Crystal & Space group & Case & Functional & Result \\
\hline
sodium silver niobium oxide (NaAgNb2O4) & P-3m1, No. 164 & T/K = 300 & ML-r²SCAN & C_V per unit volume 2.7 MJ/(m³ K) \\
La-Zr-Ir compound LaZrIr & P-62m, No. 189 & - & ML-r²SCAN & density of states at the Fermi energy including spin-orbit interaction 1.0 per eV per atom \\
B4H14Cl2O6Se2Zn & C2/c & - & ML-r2SCAN+SOC & valence-band spin-splitting constant 0.000 eV Å \\
strontium indium germanide (Sr2In3Ge) & Pmm2, No. 25 & - & ML-r²SCAN & minimum unscreened plasma energy over polarizations 3.0 eV \\